1. Ag₄Au₃Ge [Immm]: ML-DFT-r2SCAN reflectance at a wavelength of 633 nm 77.8 %
2. Zr₉Sc₆PPd₃S₇ [P4mm]: ML-DFT-r2SCAN reflectance at a wavelength of 633 nm 52.6 %
3. MgMn₃Cu₂ [P4/mmm]: ML-DFT-r2SCAN reflectance at a wavelength of 633 nm 57.6 %
4. Y₂Co₁₂V₇ [P3̄]: ML-DFT-r2SCAN reflectance at a wavelength of 633 nm 59.8 %
5. In₈Si [Cm]: ML-DFT-r2SCAN reflectance at a wavelength of 633 nm 85.1 %
6. Ga₂Pt₅In [Pnnm]: ML-DFT-r2SCAN reflectance at a wavelength of 633 nm 60.1 %
7. Y₃Zn₂Ga₃ [P6̄m2]: ML-DFT-r2SCAN reflectance at a wavelength of 633 nm 54.4 %
8. Nb₂AlN [R3m]: ML-DFT-r2SCAN reflectance at a wavelength of 633 nm 50.7 %